Learned estimates of DFT results for real and hypothetical materials (not first-principles results)

We ran ML-r²SCAN+rVV10 on orthorhombic Ag5 Cu1 In2 Se9 Te1 in No. 36 and found that its elastic constant (C11) is 72 GPa.
When the (011) face of orthorhombic strontium calcium platinum nitride (SrCaPtN₂) in No. 71 is calculated with ML-r²SCAN, the predicted gap at face is 0.45 eV.
When tetragonal Al1 Cl4 Cs2 I2 in No. 139 is calculated with ML-r²SCAN+rVV10, the cohesive energy with spin-orbit coupling is 3.14 eV/atom.
When orthorhombic barium platinum silicide (Ba₂PtSi) in No. 38 is calculated with ML-r²SCAN, the states at the Fermi level is 0.485 per eV per atom.
When orthorhombic Cl3 F1 O3 P1 Ta1 in No. 33 (at a temperature of 300 K) is calculated with ML-r²SCAN+rVV10, the frequency below which heat is carried (50%) is 33.0 cm-1.
We ran ML-r²SCAN and HSE06 on tetragonal Ba2 F2 Fe2 O1 Te2 in No. 139 and found that its total infrared intensity is 3791 km/mol.
We ran ML-r²SCAN on orthorhombic Ba2 Be4 Mg1 Nb1 Y1 in No. 38 and found that its elastic constant (C12) is 22 GPa.
When orthorhombic ordered Si₀.₅Ge₀.₅Os₅ in No. 65 is calculated with ML-r²SCAN, the absorption of a small sphere in water (400 to 700 nm) is 8.41 μm²/μm³.
We ran ML-r²SCAN on PaTa2TiBe12 in C2/m and found that its Young's modulus is 300 GPa.
We ran ML-r²SCAN on SrMg6Sn6 in Immm and found that its Debye temperature is 244 K.
When Ge-S-Se glass (26 at.% S and 21 at.% Se, balance Ge) is calculated with ML-r²SCAN+rVV10 (remark: a learned potential made the glass), the mean coordination is 3.0.
When V_Si in orthorhombic Rh1 Se6 Si2 in No. 43 (defect formation energy minimized over growth conditions) is calculated with ML-r²SCAN+rVV10 with HSE06 band edges (remark: further charges may be stable), the formation energy with Fermi level at valence band top (charge +1) is 1.74 eV.